Surrogate-model predictions

Compound & Functional & Remark & Ideal work of separation (W_sep) [J/m²] \\
\hline
cubic FeSi(100) covered by hexagonal AuSn(10-11) & ML-r²SCAN+rVV10 & this method failed a lab check: work of separation & 2.46 \\
orthorhombic RuGa₂(111) covered by trigonal BaMg₂Bi₂(10-11) & ML-r²SCAN+rVV10 & - & 1.32 \\
orthorhombic Nb₃B₄(001) covered by hexagonal La(0001) & ML-r²SCAN+rVV10 & - & 3.03 \\
orthorhombic MgB₄(001) covered by bct In(101) & ML-r²SCAN+rVV10 & this method failed a lab check: work of separation & 1.49 \\
AlB2-type ThNi₂(0001) covered by body-centered cubic Na(100) & ML-r²SCAN+rVV10 & - & 1.57 \\
cubic perovskite KTaO₃(110) covered by rhombohedral KLuS₂(10-14) & ML-r²SCAN+rVV10 & - & 0.71 \\
hexagonal Ti(0001) covered by rhombohedral Ni₃Se₂(10-11) & ML-r²SCAN+rVV10 & - & 3.45 \\
rhombohedral NaYS₂(10-11) covered by cubic TmAu(110) & ML-r²SCAN+rVV10 & this method failed a lab check: work of separation & 1.04 \\
orthorhombic BaAg₂(011) covered by ε-Ni₃N(0001) & ML-r²SCAN+rVV10 & - & 2.33 \\
P63/m PrBr3(10-11) on P21/m HfS3(001) & ML-r²SCAN+rVV10 & - & 0.18 \\
monoclinic As₂S₃(010) covered by tetragonal BiOI(001) & ML-r²SCAN+rVV10 & - & 0.21 \\
cubic TaC(100) covered by rhombohedral Ti₅Al₂C₃(0001) & ML-r²SCAN+rVV10 & - & 3.77 \\
cubic TlBr(110) covered by α-GaF₃(10-14) & ML-r²SCAN+rVV10 & - & 0.41 \\
orthorhombic Ba₃P₄(100) covered by tetragonal CoGa₃(100) & ML-r²SCAN+rVV10 & this method failed a lab check: work of separation & 1.66 \\
orthorhombic Cu₂SnTe₃(101) covered by hexagonal NiSb(0001) & ML-r²SCAN+rVV10 & - & 2.11 \\
rhombohedral YOF(0001) covered by orthorhombic ScGe(010) & ML-r²SCAN+rVV10 & this method failed a lab check: work of separation & 0.64 \\